Learned estimates of DFT results for real and hypothetical materials (not calculations)

compound & symmetry & system & functional & remark & estimated gap at face [eV] \\
\hline
(110) La2YSb3Se6 surface & C2/m & - & ML-r2SCAN+rVV10 & - & 0.49 \\
(100) Nb2O2F3 surface & C2/c & - & ML-r2SCAN & - & 0.20 \\
(001) Cs2GeO3 surface & P21/c & - & ML-r2SCAN & - & 3.57 \\
(100) AlNdO3 surface & Pnma & - & ML-r2SCAN & 4f levels left out & 4.01 \\
(111) Y2GeO5 surface & C2/c & - & ML-r2SCAN & - & 4.44 \\
(100) NdBO3 surface & Pnma & - & ML-r2SCAN & 4f levels left out & 4.48 \\
(001) BaTeO3 surface & Pnma & - & ML-r2SCAN+rVV10 & - & 3.73 \\
(001) K2S5 surface & P212121 & - & ML-r2SCAN+rVV10 & - & 1.93 \\
(010) OsAs2 surface & Pnnm & - & ML-r2SCAN & - & 0.31 \\
(10-14) CoF3 surface & R-3c & - & ML-r2SCAN+U & - & 1.66 \\
(111) KS2 surface & C2/c & - & ML-r2SCAN & - & 1.76 \\
CaGe2O5 & C2/c & (110) surface & ML-r2SCAN & - & 2.70 \\
(10-11) InYO3 surface & P63/mmc & - & ML-r2SCAN & - & 2.24 \\
(111) ZnHgRb2F6 surface & Fm-3m & - & ML-r2SCAN & - & 1.99 \\
(112) FeMn2GeO6 surface & Pna21 & - & ML-r2SCAN+U & - & 0.71 \\
(111) CuErSnS3 surface & Cmcm & - & ML-r2SCAN & 4f levels left out & 1.12 \\
(21-30) InSb surface & P63mc & - & ML-r2SCAN+rVV10 & - & 0.16 \\
CaGeSe3 & R-3 & (10-11) surface & ML-r2SCAN & - & 0.99 \\
Fr2LiAlP2 & Ibam & (010) surface & ML-r2SCAN+rVV10 & - & 1.03 \\
(013) GdSBr surface & Pmmn & - & ML-r2SCAN+rVV10 & - & 2.86 \\
CaSO4 & Cmcm & (001) surface & ML-r2SCAN & - & 6.41 \\
(010) Ta2Zn3O8 surface & C2/c & - & ML-r2SCAN & - & 3.99 \\
(011) Ru3BaO7 surface & Pmmn & - & ML-r2SCAN+U & - & 0.24 \\
(131) AgLaRaSeTe2 surface & Cmcm & - & ML-r2SCAN+rVV10 & - & 1.34 \\
(100) Sr2SeC2N4 surface & C2/c & - & ML-r2SCAN & - & 3.08 \\
FeCu4RhO4 & Cm & (021) surface & ML-r2SCAN & - & 0.33 \\
(11-20) ordered Mg0.5Cd0.5Se surface & R3m & - & ML-r2SCAN+rVV10 & - & 1.88 \\
Mn2Ga8Ni3Se17 & Pba2 & (100) surface & ML-r2SCAN+rVV10 & - & 0.21 \\
(010) TaBiO4 surface & P2/c & - & ML-r2SCAN & - & 3.26 \\
(101) ScRb2F5 surface & Pnma & - & ML-r2SCAN+U & - & 6.37 \\
(11-1) C14H26V2N4O10 surface & P-1 & - & ML-r2SCAN+rVV10 & - & 2.83 \\
(11-2) PdNb2F12 surface & P-1 & - & ML-r2SCAN+rVV10 & - & 1.63 \\